Surrogate-model predictions

We ran surrogate HSE06 on a complex of a substitutional B impurity at the Hf site and a substitutional Nb impurity at the Hf site in monoclinic HfO2 (P21/c, no. 14) and found that its pairing energy (positive = bound) for EF at midgap is 0.6 eV.

We ran ML-HSE06 on a complex of a substitutional Ca impurity at the Zn site and a substitutional Sn impurity at the Zn site in zincite (ZnO) and found that its pairing energy (positive = bound) for Ca_Zn^{0} + Sn_Zn^{1+} -> (Ca_Zn-Sn_Zn)^{1+} is 0.03 eV.